Crystal & Theory & Remark & Work of separation [J/m²] \\
\hline
bilayer InSb2S4Cl & ML-r²SCAN+rVV10 & this method failed a lab check & 0.412 \\